Values estimated by a neural network (not calculations)

compound	space group	system	functional	remark	result
monoclinic Ba4In4Se5O5	No. 12	La replacing Ba (La_Ba), in the growth limit that most favours this defect	ML-r²SCAN with HSE06 band edges	further charges may be stable	midgap formation energy -0.19 eV
SnPO3F	P21/c	Li on Sn's site, in the growth that favours it most	ML-r²SCAN+rVV10 with HSE06 band edges	further charges may be stable	midgap formation energy 0.60 eV
tetragonal Cu2InAlTe4	No. 82	Ni replacing Cu (Ni_Cu)	an ML model of the study of a defect (r²SCAN+rVV10, against HSE06's band edges)	further charges may be stable	ΔHf of the defect at EF = E_VBM + Eg/2 in its most favorable growth limit 0.68 eV
hexagonal GaN	No. 186	H interstitial (H_i)	an ML model of the study of a defect (r²SCAN, against HSE06's band edges)	further charges may be stable	ΔHf of the defect at EF = E_VBM + Eg/2 in its most favorable growth limit 1.99 eV